Machine-learning estimates, not calculations

formula	functional	remark	work of separation [J/m²]
AlAs(100) on ZnAl₂Se₄(100)	ML-estimated r2SCAN+rVV10	-	1.2
Ag₃Sn(100) on NiSb(101̄0)	ML-estimated r2SCAN+rVV10	-	1.3
K(100) on Ir₂P(110)	ML-estimated r2SCAN+rVV10	-	1.4
P4/mmm BaNb4O6(001) on Fm-3m LiCl(100)	ML-estimated r2SCAN+rVV10	this method failed a lab check: work of separation	0.6
tetragonal HfO₂(001) on FeS₂(100)	ML-estimated r2SCAN+rVV10	-	0.4
RuAl(110) on Ni₂B(101)	ML-estimated r2SCAN+rVV10	this method has passed no lab check, and failed one on pairs that react	4.4
Fm-3m Rh(111) on Immm V3B4(110)	ML-estimated r2SCAN+rVV10	-	5
Ba₃SnO(111) on NiGe(101)	ML-estimated r2SCAN+rVV10	-	2
Cu(001) on SrO(001)	ML-estimated r2SCAN+rVV10	this method failed a lab check: a work of adhesion's change between two substrates	1
B₆As(101̄1) on CuInTe₂(110)	ML-estimated r2SCAN+rVV10	-	1.5
Pt₂Si(100) on Co₂FeAl(100)	ML-estimated r2SCAN+rVV10	-	3.6
NdHg(100) on BaWO₄(001)	ML-estimated r2SCAN+rVV10	this method failed a lab check: work of separation	1.2
MgO₂H₂(0001) on GaF₃(011̄2)	ML-estimated r2SCAN+rVV10	-	0.4
Ni(100) on ZrGeO₄(001)	ML-estimated r2SCAN+rVV10	this method failed a lab check: work of separation	1.6
Rh(001) on GaPO4(01−12) (berlinite structure)	ML-estimated r2SCAN+rVV10	this method failed a lab check: a work of adhesion's change between two substrates	1.1
Ta(100) on HfGeO₄(103)	ML-estimated r2SCAN+rVV10	this method failed a lab check: work of separation	3.6